Values estimated by a neural network for known or invented materials (not calculations)

We ran ML-DFT-r2SCAN on AlZnAu2O4 (P-1) and found that its vibrational free energy at 100 K is 59.6 meV per atom. We ran ML-r2SCAN+rVV10 on SrP3 (C2/m) and found that its vibrational free energy at 100 K is 40.5 meV per atom. We ran ML-r2SCAN+rVV10 on rhombohedral CsYS2 (R-3m) and found that its vibrational free energy at 100 K is 24.0 meV per atom. We ran ML-r2SCAN+rVV10 on trigonal Li2BaTe2 (P-3m1) and found that its vibrational free energy at 100 K is 22.4 meV per atom. When triclinic Cd3NF3 (P-1) is calculated with ML-DFT-r2SCAN, the vibrational free energy at 100 K is 35.6 meV per atom. We ran ML-r2SCAN+rVV10 on RbCsS (Pnma) and found that its vibrational free energy at 100 K is 5.7 meV per atom. We ran ML-DFT-r2SCAN on triclinic LiV7ZnSi4O20 (P-1) and found that its vibrational free energy at 100 K is 81.6 meV per atom. When monoclinic SrBiO(BO3) (C2/m) is calculated with ML-DFT-r2SCAN, the vibrational free energy at 100 K is 73.3 meV per atom. When triclinic Mg3MnTe4Ru4O24 (P-1) is calculated with ML-DFT-r2SCAN, the vibrational free energy at 100 K is 71.4 meV per atom. We ran ML-DFT-r2SCAN on Cu2BaSiTe3S (P-1) and found that its vibrational free energy at 100 K is 19.2 meV per atom. When monoclinic Sr3MnAs2O9 (C2/c) is calculated with ML-r2SCAN+U, the vibrational free energy at 100 K is 59.1 meV per atom. When hexagonal ScAl3As4 (P6_3/mmc) is calculated with ML-r2SCAN+rVV10, the vibrational free energy at 100 K is 35.1 meV per atom. When triclinic LaTaO4 (P-1) is calculated with ML-DFT-r2SCAN, the vibrational free energy at 100 K is 60.9 meV per atom. When monoclinic Mg3Si4P6 (P2_1/m) is calculated with ML-DFT-r2SCAN, the vibrational free energy at 100 K is 51.4 meV per atom. When rhombohedral LaScP2O8 (R3c) is calculated with ML-DFT-r2SCAN, the vibrational free energy at 100 K is 85.9 meV per atom. We ran ML-r2SCAN+rVV10 on rhombohedral Sr2PCl (R-3m) and found that its vibrational free energy at 100 K is 21.4 meV per atom.